To the reader: each result here is what a machine-learned model estimates the named functional would give, not a calculation or measurement. Some random noise has been added.

The value we adopt for the surrogate r2SCAN relaxed adhesion energy (work per area to split the interface, minimized over which surface keeps the impurity) of an interface holding an amount of N equivalent to 0.38 ML between aluminum(111) and hafnium disilicide (111) (remark: not checked against measurements) is about 1.0 J/m2.
If you need the work of separation (relaxed, with the impurity staying on whichever surface gives the lower energy) for Hf-terminated strontium hafnate (101) coated with gold(001), with S impurities at 6.0e14 cm⁻² at the boundary (remark: this method failed a lab check: a work of adhesion's change between two substrates), surrogate r²SCAN+rVV10 gives 0.94 J/m2.
The value we adopt for the surrogate r2SCAN relaxed work of adhesion of tin(100) deposited over 9.3e14 B atoms per square centimetre on vanadium nitride (001) (remark: not checked against measurements) is 1.1 J/m2.
Note that the surrogate r²SCAN+rVV10 relaxed work of adhesion for the CuAu(101)-on-C49-structured titanium disilicide (010) interface carrying S at an areal density of 2.4 nm^-2 (remark: this method has passed no lab check, and failed one on pairs that react) is about 1.73 J/m2.
Checked the surrogate r2SCAN relaxed separation energy per unit area for the ruthenium(0001)/lanthanum aluminate (10-14) boundary decorated with Al at 8.2 atoms per nm² (remark: not checked against measurements) and got about 1.3 J/m2.
For vanadium(110) on Zr-terminated zirconium tin carbide (0001) with 0.56 ML of Cl between them (remark: this method has passed no lab check, and failed one on pairs that react), the surrogate r²SCAN+rVV10 relaxed adhesion energy (work per area to split the interface, minimized over which surface keeps the impurity) is 0.40 J/m2.
The predicted work of separation (relaxed, with the impurity staying on whichever surface gives the lower energy) for tin(100) bonded to yttrium fluoride (010) with 13.6 H atoms per square nanometre in between (remark: this method failed a lab check: a work of adhesion's change between two substrates), using surrogate r²SCAN+rVV10, is 0.32 J/m2.
Here the work of separation (relaxed separated slabs minus the joined interface, per unit area, with the impurity on its preferred side) for the titanium(0001)/titanium monoboride (210) stack with 1.3e15 atoms/cm² of Al between the layers (remark: this method has passed no lab check, and failed one on pairs that react) is given by surrogate r²SCAN+rVV10 as 3.90 J/m2.
Estimated relaxed work of separation for the molybdenum(110)-on-C-terminated ditungsten carbide (110) interface carrying Mg at 5.0 atoms per nm² (remark: not checked against measurements) (surrogate r2SCAN): about 2.5 J/m2.
In this work, the impurity-modified work of separation for tin dioxide (100) covered first with 7.7e14 atoms/cm² of N and then with niobium(110) (remark: this method failed a lab check: a work of adhesion's change between two substrates) at the surrogate r²SCAN+rVV10 level is 2.0 J/m2.
Estimated interfacial work of separation (both surfaces relaxed, impurity retained by the one that binds it more strongly) for the iridium(001)/sodium oxide (111) stack with an amount of Cr equivalent to 0.93 ML between the layers (remark: not checked against measurements) (surrogate r2SCAN): 1.6 J/m2.
